| crystal | functional | shortest nearest-neighbour distance across the interface [Å] |
|---|---|---|
| R3m BaTiO3(11-20) on Pnma SrCO3(100) | ML-r²SCAN+rVV10 | 2.26 |
| Hf5Te4(110) on BaSnO3(100) | ML-r²SCAN+rVV10 | 1.99 |
| Ti3Al(0001) on AgLaOS(001) | ML-r²SCAN+rVV10 | 2.41 |
| Pm-3m TbZn(111) on F-43m CdTe(110) | ML-r²SCAN+rVV10 | 2.77 |
| SrSe(100) on ScAlN2(100) [wurtzite (11-20)] | ML-r²SCAN+rVV10 | 2.56 |
| AlInP2(112) [zincblende (110)] on InSb(110) | ML-r²SCAN+rVV10 | 2.56 |
| monoclinic MoO2(010) on tetragonal BaTiO3(100), lattice match 2 | ML-r²SCAN+rVV10 | 1.92 |
| Cs2TeBr6(100) on rhombohedral InSe(0001), lattice match 2 | ML-r²SCAN+rVV10 | 3.65 |
| WP2(010) on MgF2(100) | ML-r²SCAN+rVV10 | 2.55 |
| Sc2S3(001) on CuRhO2(01-12) | ML-r²SCAN+rVV10 | 2.04 |
| P63/mmc WB2(10-12) on F-43m AlP(111)A | ML-r²SCAN+rVV10 | 2.05 |
| TeO2(110) on BaO2(001) | ML-r²SCAN+rVV10 | 2.40 |
| P-3m1 CaCd2As2(0001) on I41/a BaMoO4(101) | ML-r²SCAN+rVV10 | 2.32 |
| TiSi2(010) [Cmcm] on Bi2S3(100) | ML-r²SCAN+rVV10 | 2.36 |
| VH2(111) on Be(10-11), lattice match 3 | ML-r²SCAN+rVV10 | 1.53 |
| NbIr3(111) on CuGaO2(01-12) | ML-r²SCAN+rVV10 | 2.07 |
| Fm-3m YN(100) on Pm-3m PaIr3(110) | ML-r²SCAN+rVV10 | 2.09 |
| Cmc21 Si2N2O(110) on P63/mmc PdTe(10-10), fit 3 | ML-r²SCAN+rVV10 | 2.08 |
| Sr3P4(110) on Ca2Ta2O7(100) | ML-r²SCAN+rVV10 | 2.24 |
| GaAs(110) on PbTe(111) | ML-r²SCAN+rVV10 | 2.91 |
| Fe(111) on Cu(100), lattice match 3 | ML-r²SCAN+rVV10 | 2.35 |
| Mo2GaC(0001) on GaS(0001) | ML-r²SCAN+rVV10 | 2.37 |
| GaSb(100) on NbIr(100), lattice match 3 | ML-r²SCAN+rVV10 | 2.54 |
| LuRh2(100) on Pb2ZrTiO6(110) [perovskite (100)] | ML-r²SCAN+rVV10 | 2.16 |